Estimated by a model fitted to DFT

Within ML-estimated r2SCAN+rVV10, cubic ZrMo$_2$ (110)/cubic TlBr (110) (remark: this method failed a lab check: work of separation) is found to have an ideal work of separation (W$_{sep}$) of 1.56 J/m^2.

tetragonal MnIr (112)/rutile-type IrO$_2$ (110) was studied in ML-estimated r2SCAN+rVV10, where its ideal work of separation (W$_{sep}$) equals 3.3 J/m^2.

hexagonal AuSn (10-11)/orthorhombic Ag$_3$PS$_4$ (100) was studied in ML-estimated r2SCAN+rVV10 (remark: this method failed a lab check: work of separation), where its ideal work of separation (W$_{sep}$) equals 0.79 J/m^2.

Within ML-estimated r2SCAN+rVV10, tetragonal TmOI (001)/t-HfO$_2$ (001) is found to have an ideal work of separation (W$_{sep}$) of 0.24 J/m^2.

fcc Cu (111)/A15 Nb$_3$Au (111) was studied in ML-estimated r2SCAN+rVV10, where its ideal work of separation (W$_{sep}$) equals 3.52 J/m^2.

cubic Cu$_3$TaSe$_4$ (110)/rhombohedral InF$_3$ (01-12) was studied in ML-estimated r2SCAN+rVV10, where its ideal work of separation (W$_{sep}$) equals 0.57 J/m^2.

Within ML-estimated r2SCAN+rVV10, Fm-3m TaN(100) on P63/mmc WB2(0001) is found to have an ideal work of separation (W$_{sep}$) of 4.08 J/m^2.

Within ML-estimated r2SCAN+rVV10, orthorhombic Sr$_2$Nb$_2$O$_7$ (010)/tetragonal AgGaS$_2$ (101) is found to have an ideal work of separation (W$_{sep}$) of 0.39 J/m^2.

Within ML-estimated r2SCAN+rVV10, trigonal PtSe$_2$ (0001)/half-Heusler ZrCoBi (100) (remark: this method failed a lab check: work of separation) is found to have an ideal work of separation (W$_{sep}$) of 1.28 J/m^2.

Within ML-estimated r2SCAN+rVV10, R-3m KLaTe2(10-14) on I4/mmm CaO2(001) is found to have an ideal work of separation (W$_{sep}$) of 0.51 J/m^2.

Within ML-estimated r2SCAN+rVV10, cubic Fe (110)/monoclinic Nb$_2$Se (001) is found to have an ideal work of separation (W$_{sep}$) of 2.42 J/m^2.

Fd-3m ZrW2(111) on Fmmm Rb2P3(001) was studied in ML-estimated r2SCAN+rVV10 (remark: this method failed a lab check: work of separation), where its ideal work of separation (W$_{sep}$) equals 0.71 J/m^2.

Within ML-estimated r2SCAN+rVV10, full-Heusler Co$_2$FeAl (100)/tetragonal PrOI (001) (remark: this method failed a lab check: work of separation) is found to have an ideal work of separation (W$_{sep}$) of 0.76 J/m^2.

cubic CoAl (110)/mullite-type Bi$_2$Al$_4$O$_9$ (100) was studied in ML-estimated r2SCAN+rVV10 (remark: this method failed a lab check: work of separation), where its ideal work of separation (W$_{sep}$) equals 0.44 J/m^2.

P-3m1 Sb2Te(0001) on R-3m Sr2NBr(10-11) was studied in ML-estimated r2SCAN+rVV10 (remark: this method failed a lab check: work of separation), where its ideal work of separation (W$_{sep}$) equals 0.38 J/m^2.

Within ML-estimated r2SCAN+rVV10, the NiAl (110)/Al-terminated 211 MAX-structured Ti$_2$AlN (0001) interface (remark: this method has passed no lab check, and failed one on pairs that react) is found to have a separation work of 2.98 J/m^2.